Predictions of a model fitted to DFT for known or invented materials (not calculations)

With ML-r2SCAN+rVV10, we obtain for loellingite FeAs₂(010) on top of orthorhombic Sc₂S₃(001) (remark: this method failed a lab check) a work of separation per unit area of 0.6 J/m2.
Calculations on rhombohedral PdCoO₂(011̄2) on top of orthorhombic Ag₃Sn(001) with ML-r2SCAN+rVV10 (remark: this method failed a lab check) yield a work of separation per unit area of 1.5 J/m2.
Calculations on Fm-3m Au(110) on Fm-3m Cu(100) with ML-r2SCAN+rVV10 (remark: this method failed a lab check) yield a work of separation per unit area of 2.9 J/m2.
Calculations on orthorhombic Sb₂S₃(100) on top of cubic Re(111) with ML-r2SCAN+rVV10 (remark: this method failed a lab check) yield a work of separation per unit area of 2.5 J/m2.